Q: What does ML-DFT (r2SCAN) give for a Ga3Sr/a-HfO2 gate stack (remark: a learned potential made the glass)?
A: The unrelaxed work of separation is 1.84 J/m².

Q: What does ML-DFT (r2SCAN) give for a (01-15)-oriented surface of iron gallium germanide (Fe5GaGe2) (R-3m, rhombohedral)?
A: The work function is 4.37 eV.

Task: estimate the ML-r2SCAN with HSE06 band edges result for Vac(S) in PdAs2S4 (Pca21, orthorhombic) (remark: further charges may be stable).
Answer: transition level above valence band (0/-1) 1.31 eV

Q: What does ML-r2SCAN on a learned potential's paths give for migration of the Cu vacancy in copper bismuth selenide (CuBiSe2) (I-42d, tetragonal) (ion charge: 1, path: the easiest)?
A: The migration barrier is 0.72 eV.

Q: What does ML-r2SCAN+rVV10 give for the Ru(0001)/Li2SiO3(100) interface (remark: this method failed a lab check)?
A: The work of separation is 0.61 J/m².

Q: What does ML-r2SCAN+rVV10 with HSE06 band edges give for Pnma PdSi(101) on R3c BiAlO3(11-20) (remark: this method failed a lab check)?
A: The electron barrier is 0.90 eV.

Task: estimate the ML-PBEsol + SOC result for Li7Th7MgSi24Au (P63/mmc, hexagonal).
Answer: resistivity at 300 K 50 μΩ cm

Task: estimate the ML-r2SCAN+rVV10 result for non-crystalline Hf0.59Ni0.35H0.06 (density 1.824 g/cm³) (remark: a learned potential made the glass).
Answer: Young's modulus 92 GPa

Q: What does ML-DFT (r2SCAN) give for MgGa5SiAu7 (I4/m)?
A: The formation energy is -0.14 eV per atom.

Task: estimate the ML model of a dielectric-dependent hybrid + SOC result for the β-Al0.75In0.5Ga0.75O3/β-Ga2O3 heterojunction grown on β-AlGaO3(−201) (remark: this method failed a lab check).
Answer: hole barrier from the first layer into the second 0.36 eV

Q: What does ML-r2SCAN with HSE06 band edges give for Ti3SiC2 in contact with 4H-SiC(000-1) (remark: this method failed a lab check)?
A: The electron barrier is 0.42 eV.

Task: estimate the ML-r2SCAN+rVV10 result for amorphous B46Si37N17 at 2.317 g/cm³ (remark: a learned potential made the glass).
Answer: Young's modulus 160 GPa

Q: What does ML-DFT (r2SCAN) give for TiRu in contact with CdSe(10-10)?
A: The interface energy is 0.78 J/m².

Q: What does ML-r2SCAN+rVV10 give for the Pt(111)/TeO2(100) interface (remark: this method failed a lab check)?
A: The work of separation is 0.76 J/m².

Task: estimate the ML-PBE0 result for LuCa3Zr3F21 (Cmc21) (remark: without LO-TO splitting).
Answer: highest zone-center phonon frequency 619 cm⁻¹

Q: What does ML-DFT (r2SCAN) give for the (101) surface of Sc5Pd4 (I4/m)?
A: The work function is 3.23 eV.

Q: What does ML-r2SCAN+rVV10 with HSE06 band edges give for the Be(0001)/PbF2(110) interface?
A: The electron barrier is 2.46 eV.

Task: estimate the ML-hybrid DFT (HSE06) result for FePoBr7 (P1).
Answer: predicted band gap 2.65 eV

Task: estimate the ML-hybrid DFT (HSE06) result for PrEuTi4Nb6O16 (Cm, monoclinic) (remark: 4f levels left out).
Answer: predicted band gap 0.57 eV

Q: What does ML-r2SCAN+rVV10 give for C22H15Cl2O6P (P1, triclinic)?
A: The shear modulus is 5.1 GPa.

Q: What does ML-r2SCAN with hybrid band edges give for amorphous Ti0.8B0.2O1.38N0.35 on GaN (remark: a learned potential made the glass; this method failed a lab check)?
A: The electron barrier is 0.50 eV.

Task: estimate the ML-r2SCAN+rVV10 result for SrGe2F6 (C2/m, monoclinic).
Answer: bulk modulus 23.0 GPa

Task: estimate the ML-DFT (r2SCAN) result for a-Co0.46Fe0.42P0.12 (remark: a learned potential made the glass).
Answer: formation energy -0.04 eV/atom

Task: estimate the ML-DFT (r2SCAN) result for C12H15Cl2O4P (P21, monoclinic).
Answer: electronic permittivity 2.58

Q: What does ML-DFT (r2SCAN) give for a crystalline Nb3MoN4/a-HfO2 gate stack, with 7 interfacial O atoms per nm² (remark: a learned potential made the glass; this method failed a lab check)?
A: The effective work function is 5.28 eV.

Q: What does ML-r2SCAN+rVV10 with HSE06 band edges give for the hexagonal BeO(10-10)/orthorhombic SrHfO3(010) heterojunction?
A: The valence offset (film less substrate) is -0.70 eV.

Q: What does ML-DFT (r2SCAN) give for the (110) surface of Ho2Zn2O5 (Cmcm) (remark: 4f levels left out)?
A: The ionization potential is 5.51 eV.

Task: estimate the ML-r2SCAN+rVV10 result for non-crystalline Al0.78Y0.11Ti0.11O1.555 (remark: a learned potential made the glass).
Answer: formation energy -3.32 eV/atom

Q: What does ML-DFT (r2SCAN) give for silver indium zirconium sulfide (AgInZrS4) (Imma, orthorhombic) (remark: without LO-TO splitting)?
A: The highest zone-center phonon frequency is 355 cm⁻¹.

Q: What does ML-DFT (r2SCAN) give for an amorphous SiO2–HfO2 dielectric stack incorporating a layer of Ag–Ti–O with cation fractions of 50% Ag and 50% Ti (remark: a learned potential made the glass; this method failed a lab check; the HfO2 is largely crystalline)?
A: The threshold shift is -0.639 V.

Q: What does ML-r2SCAN+U give for uranium titanium indium fluoride (UTi3In8F24) (P-3m1, trigonal) (remark: without LO-TO splitting)?
A: The highest zone-center phonon frequency is 584 cm⁻¹.

Q: What does ML-DFT (r2SCAN) give for a-Co0.73Mo0.09B0.18 (remark: a learned potential made the glass; the modulus is about 15% above a fully relaxed glass's)?
A: The Young's modulus is 180 GPa.